Machine-learning estimates, not calculations

crystal	functional	remark	work of separation [J/m²]
Ca (100) deposited on SrS (100)	ML-r²SCAN+rVV10	this method failed a lab check: work of separation	0.5
TaS2 (0001) deposited on Hf2Si (101)	ML-r²SCAN+rVV10	-	2.16
Au(111) on MgCO3(10−14) (calcite structure)	ML-r²SCAN+rVV10	this method failed a lab check: a work of adhesion's change between two substrates	0.45
MgB2 (10-10) deposited on NiAs (10-10)	ML-r²SCAN+rVV10	-	1.8
hexagonal Co (10-10) deposited on monoclinic HfO2 (10-1)	ML-r²SCAN+rVV10	this method failed a lab check: work of separation	1.72
Cd(0001) on BaWO4(101) (scheelite structure)	ML-r²SCAN+rVV10	this method failed a lab check: a work of adhesion's change between two substrates	0.45
Pm-3m RuAl(100) on I4/mmm WSi2(001)	ML-r²SCAN+rVV10	-	6.11
Cmcm BaPd(010) on Cmcm TiSi2(010)	ML-r²SCAN+rVV10	-	1.51
Fm-3m AgBr(100) on Immm Li2PdO2(001)	ML-r²SCAN+rVV10	-	0.38
LaPd3 (111) deposited on ScAlN2 (100) [wurtzite (11-20)]	ML-r²SCAN+rVV10	this method failed a lab check: work of separation	1.78
ZnSe (110) deposited on RbLaS2 (10-11)	ML-r²SCAN+rVV10	-	0.34
Pbcn Rh2O3(001) on Fd-3m Ca2Nb2O7(110)	ML-r²SCAN+rVV10	-	1.03
Be (0001) deposited on LaS (100)	ML-r²SCAN+rVV10	-	1.79
TaC (100) deposited on SrNbO3 (100)	ML-r²SCAN+rVV10	-	2.27
Pm-3m Ti3AlC(100) on I41/amd Sn(110)	ML-r²SCAN+rVV10	-	2.33
Nb2C (201) deposited on TcP3 (100)	ML-r²SCAN+rVV10	this method failed a lab check: work of separation	3.25
Hf (0001) deposited on RuO2 (100)	ML-r²SCAN+rVV10	-	6.44
TaAs2 (10-1) deposited on Fe (100)	ML-r²SCAN+rVV10	-	2.69
RuAl (100) deposited on InGaAs2 (001) [zincblende (100)]	ML-r²SCAN+rVV10	this method failed a lab check: work of separation	3.97
I4/mcm Ta2B(101) on Fm-3m AgCl(110)	ML-r²SCAN+rVV10	this method failed a lab check: work of separation	2.49
InS (010) deposited on P (010)	ML-r²SCAN+rVV10	-	0.25
PaAs2 (001) deposited on TiB (001)	ML-r²SCAN+rVV10	-	2.34
Fm-3m BaO(100) on Fm-3m SrS(100)	ML-r²SCAN+rVV10	-	0.43
Ce(001) on B-ended TaB2(0001) (aluminium diboride structure)	ML-r²SCAN+rVV10	this method has passed no lab check, and failed one on pairs that react	4.31